crystal & functional & remark & static dielectric constant ε$_{0}$ \\
\hline
amorphous Si85Ni8Al7 oxynitride with 5% N & ML-r2SCAN meta-GGA & a learned potential made the glass & 4.39 \\
glassy Si-Zr-O-N (cation ratio Si:Zr = 84:16, N/(N+O) = 0.76) & ML-r2SCAN meta-GGA & a learned potential made the glass & 10.1 \\
glassy ZrTiO$_{x}$ (Zr:Ti = 64:36) & ML-r2SCAN meta-GGA & a learned potential made the glass & 25.7 \\
glassy Si-Ca-Al-B-O-N (cation ratio Si:Ca:Al:B = 40:21:20:19, N/(N+O) = 0.3) & ML-r2SCAN meta-GGA & a learned potential made the glass & 7.9 \\
glassy Zr$_{0.65}$La$_{0.17}$Mg$_{0.18}$O$_{x}$ & ML-r2SCAN meta-GGA & a learned potential made the glass & 22.6 \\
glassy P$_{0.58}$Te$_{0.42}$O$_{x}$ & ML-r2SCAN meta-GGA & a learned potential made the glass & 13.1 \\
glassy Sc$_{0.7}$Si$_{0.2}$Ta$_{0.1}$O$_{x}$ & ML-r2SCAN meta-GGA & a learned potential made the glass & 15.8 \\
amorphous Sn43Ge38Sb19 oxide & ML-r2SCAN meta-GGA & a learned potential made the glass & 11.9 \\
glassy Lu$_{0.47}$Hf$_{0.46}$Ba$_{0.07}$O$_{x}$ & ML-r2SCAN meta-GGA & a learned potential made the glass & 16.5 \\
amorphous Ge18Sn68Te14 & ML-r2SCAN meta-GGA & a learned potential made the glass & 30.3 \\
glassy gallium indium zinc oxide (Ga$_{0.42}$In$_{0.33}$Zn$_{0.25}$O$_{1.375}$) & ML-r2SCAN meta-GGA & a learned potential made the glass & 13.5 \\
glassy Si-Ca-Al-O-N (cation ratio Si:Ca:Al = 51:30:19, N/(N+O) = 0.2) & ML-r2SCAN meta-GGA & a learned potential made the glass & 8.6 \\
glassy Si$_{0.45}$B$_{0.3}$Al$_{0.19}$Na$_{0.06}$O$_{x}$ & ML-r2SCAN meta-GGA & a learned potential made the glass & 4.44 \\
glassy As–Sb–Te (4 at.% As, 25 at.% Sb and 71 at.% Te) & ML-r2SCAN meta-GGA & a learned potential made the glass & 41.8 \\
glassy Ga$_{0.43}$Zn$_{0.34}$Te$_{0.23}$O$_{x}$ & ML-r2SCAN meta-GGA & a learned potential made the glass & 13.1 \\
glassy Sr$_{0.66}$Hf$_{0.18}$Zr$_{0.11}$Y$_{0.05}$O$_{x}$ & ML-r2SCAN meta-GGA & a learned potential made the glass & 15.2 \\
glassy Pb$_{0.68}$Ta$_{0.32}$O$_{x}$ & ML-r2SCAN meta-GGA & a learned potential made the glass & 22.2 \\
amorphous Al70Cu26Si4 oxide & ML-r2SCAN meta-GGA & a learned potential made the glass & 9.3 \\
amorphous Nb83Ti12Hf5 oxide & ML-r2SCAN meta-GGA & a learned potential made the glass & 24.5 \\
amorphous Co44Hf32Mg24 oxide & ML-r2SCAN meta-GGA & a learned potential made the glass & 15.5 \\
glassy Si-Hf-O-N (cation ratio Si:Hf = 90:10, N/(N+O) = 0.42) & ML-r2SCAN meta-GGA & a learned potential made the glass & 6.86 \\
glassy Al-Si-O-N (cation ratio Al:Si = 66:34, N/(N+O) = 0.32) & ML-r2SCAN meta-GGA & a learned potential made the glass & 8.2 \\
amorphous Hf76Fe16Si8 oxide & ML-r2SCAN meta-GGA & a learned potential made the glass & 17.2 \\
glassy Zr$_{0.58}$Y$_{0.24}$Ba$_{0.09}$Al$_{0.09}$O$_{x}$ & ML-r2SCAN meta-GGA & a learned potential made the glass & 19.8 \\
glassy LaAlO$_{x}$ (La:Al = 66:34) & ML-r2SCAN meta-GGA & a learned potential made the glass & 20.4 \\
glassy Ta–Se–S (21 at.% Ta, 26 at.% Se and 53 at.% S) & ML-r2SCAN meta-GGA & a learned potential made the glass & 12.0 \\
glassy indium gallium zinc oxide (In$_{0.61}$Ga$_{0.31}$Zn$_{0.08}$O$_{1.46}$) & ML-r2SCAN meta-GGA & a learned potential made the glass & 14.7 \\
glassy Sc–C–O–H (57 at.% Sc, 20 at.% C, 5 at.% O and 18 at.% H, ρ = 2.474 g/cm³) & ML-r2SCAN meta-GGA & a learned potential made the glass & 16.3 \\
amorphous Zr81Al12P7 oxide & ML-r2SCAN meta-GGA & a learned potential made the glass & 20.1 \\
amorphous Hf46Sr23Mg17Ba14 oxide & ML-r2SCAN meta-GGA & a learned potential made the glass & 15.1 \\
glassy Si$_{0.55}$La$_{0.34}$Hf$_{0.11}$O$_{x}$ & ML-r2SCAN meta-GGA & a learned potential made the glass & 11.7 \\
glassy Al-Zr-Hf-O-N (cation ratio Al:Zr:Hf = 38:36:26, N/(N+O) = 0.59) & ML-r2SCAN meta-GGA & a learned potential made the glass & 21.2 \\